# Output of a DFT surrogate for possibly hypothetical materials (not simulated directly)

ML-DFT-r2SCAN gives a TaCa₂(10-10) slab (P6₃/mmc) a meta-GGA (r2SCAN) adsorption energy for *H of -0.87 eV.
ML-RPBE gives the (010) surface of BaWO4 (P2/c) a RPBE ΔE_ads(*H) of 1.35 eV.
ML-RPBE gives the (103) surface of Ti4WCo3 (P4/mmm) a RPBE ΔE_ads(*H) of -0.82 eV.
ML-RPBE gives a CaLa₃Co₄Pt₈(101) slab (P4/n) a RPBE ΔE_ads(*N) of -0.11 eV.
an ML model of the study of adsorption in HSE06+D4 (starting from r2SCAN's structures) predicts that the (103) surface of ZrPt2 (I4/mmm) has an E_ads of CO (HSE06+D4) of -1.71 eV.
ML-BEEF-vdW, on RPBE's structures gives a Fe₃Pt₄(118) slab (I4/mmm) an E_ads of OOH (BEEF-vdW) of 3.04 eV.
ML-RPBE predicts that a Sc₂Ag₄In(0001) slab (R-3m) has a RPBE ΔE_ads(*O) of -0.43 eV.
an ML model of the study of adsorption in HSE06+D4 (starting from r2SCAN's structures) predicts that the (110) surface of Mg2Pa2O7 (C2/m) has an E_ads of OH (HSE06+D4) of 1.68 eV.